Estimated by a model fitted to DFT

BaBiO$_{3}$(010) (C2/m) on top of PtAs$_{2}$(110) (Pa$\bar{3}$) by ML-r2SCAN+rVV10 => interfacial work of separation 1.5 J/m²
Cmcm NaAlF4(010) on Pm-3m Na3OCl(110) by ML-r2SCAN+rVV10 => interfacial work of separation 0.6 J/m²
P63/mmc AgCoO2(0001) on P63/mmc MoS2(0001) by ML-r2SCAN+rVV10 => interfacial work of separation 1.2 J/m²
Ir$_{3}$Si$_{4}$(100) (Pnma) on top of Ag(110) (Fm$\bar{3}$m) by ML-r2SCAN+rVV10 => interfacial work of separation 2 J/m²
ZnGeN$_{2}$(010) (Pna2$_{1}$) on top of CaCN$_{2}$(01$\bar{1}$2) (R$\bar{3}$m) by ML-r2SCAN+rVV10 => interfacial work of separation 1 J/m²
P-62m TaN(11-20) on Fd-3m ZnGa2O4(100) by ML-r2SCAN+rVV10 (remark: this method failed a lab check: work of separation) => interfacial work of separation 1.6 J/m²
VP(10$\bar{1}$0) (P6$_{3}$/mmc) on top of Cu(100) (Fm$\bar{3}$m) by ML-r2SCAN+rVV10 => interfacial work of separation 2.6 J/m²
YAg(100) (Pm$\bar{3}$m) on top of Mn$_{2}$Au(001) (I4/mmm) by ML-r2SCAN+rVV10 => interfacial work of separation 2.8 J/m²
R-3m Bi(01-15) on R-3m SmSI(0001) by ML-r2SCAN+rVV10 (remark: this method failed a lab check: work of separation) => interfacial work of separation 0.2 J/m²
Y(0001) on ThO2(110) (fluorite structure) by ML-r2SCAN+rVV10 (remark: this method failed a lab check: a work of adhesion's change between two substrates) => interfacial work of separation 1.6 J/m²
HfSi$_{2}$(010) (Cmcm) on top of YAlO$_{3}$(100) (Pnma) by ML-r2SCAN+rVV10 (remark: this method failed a lab check: work of separation) => interfacial work of separation 1.5 J/m²
Mg(0001) (P6$_{3}$/mmc) on top of Hf(10$\bar{1}$0) (P6$_{3}$/mmc) by ML-r2SCAN+rVV10 => interfacial work of separation 2.4 J/m²